These calculated values have been blurred a little, so none is exact.

We consider S for Si in plane 1 (site 1, with 2 Ge and 2 Si as neighbours) at a contact of amorphous Ti0.50(Si,Ge)0.50 on Si0.5Ge0.5, sample 12, for which the approximate r²SCAN (Ansatz, unrelaxed) ΔΦBn is -0.89 eV.
Method: approximate r²SCAN (VASP, relaxed); property: ΔΦBn; structure: substitutional P on Ge site 1 of plane 2, with 4 Ge nearest neighbors, in sample 2 of an amorphous Ti0.50Ge0.50 contact to Ge; value: -0.21 eV.
Estimated ΔΦBn for substitutional P on Si site 1 of plane 2, with 4 Si nearest neighbors, in sample 3 of an amorphous Ni0.50Si0.50 contact to Si (approximate r²SCAN (Ansatz, on VASP's structure, k points: 4)): -0.71 eV.
Turning to substitutional B on Ge site 3, coordinated by 1 Ti, 2 Ge and 1 Si, in atomic layer 1 of the Si0.5Ge0.5/amorphous Ti0.33(Si,Ge)0.67 interface (sample 2), the approximate r²SCAN (Ansatz, unrelaxed) ΔΦBn amounts to 0.15 eV.
This section concerns S for Si in the film (site 24, with 7 Ti and 2 Si as neighbours) at a contact of amorphous Ti0.50Si0.50 on Si, wide sample 6, whose ΔΦBn in approximate HSE06 with spin–orbit coupling is about 0.03 eV.
Method: approximate HSE06 (VASP, unrelaxed, k points: 2); property: ΔΦBn; structure: Ga for Si in plane 1 (site 3, with 4 Ti and 2 Si as neighbours) at a contact of amorphous Ti0.50Si0.50 on Si, sample 6; value: about 0.19 eV.
The value we adopt for the approximate r²SCAN (VASP, relaxed) ΔΦBn of substitutional Al on Si site 6 (5 Ti and 3 Si neighbors) in the film of the amorphous Ti0.33Si0.67/Si contact (sample 1) is about -0.1 eV.
In approximate r²SCAN (Ansatz, unrelaxed, k points: 4, spin orbit: False), the ΔΦBn associated with substitutional Sb on Si site 1 of plane 5, with 4 Si nearest neighbors, in sample 14 of an amorphous Ti0.50Si0.50 contact to Si is about -0.81 eV.
[approximate r²SCAN (VASP, relaxed)] The ΔΦBn for S in a void of the film (site 3, with 3 Ti, 3 Ge and 2 Si as neighbours) at a contact of amorphous Ti0.50(Si,Ge)0.50 on Si0.5Ge0.5, sample 5 is about 0.23 eV.
